ScInBa2O5 (Imma); ML-DD-r2SCANH with spin-orbit coupling; bandgap difference (lowest direct − fundamental, DD-r2SCANH): 0.00 eV
In3Sc6Mg2C4 (P-1); ML-DFT (r2SCAN); bulk modulus: 79 GPa
mullite-type Bi2Al2Fe2O9; ML-r2SCAN+U; saturation magnetisation μ_0M_s: 0.00 T
Th2Ir2Zn (C2/c); ML-DFT (r2SCAN); interband ε2 at 1 eV: 41
In4YSr5 (P4/mmm); ML-DFT (r2SCAN); N(EF): 0.60 per eV per atom
ZnNa6Br8 (R-3m); ML-r2SCAN+U+rVV10; hole eff. mass (c direction): 4 m_0
SnV5GdP (P42/mmc); ML-DFT (r2SCAN); bulk resistivity times mean free path along the axis where the product is largest: 32 ×10⁻¹⁶ Ω m²
Rh5TiY2B2 (P4/mbm); ML-DFT (r2SCAN); mass density: 8.8 g/cm³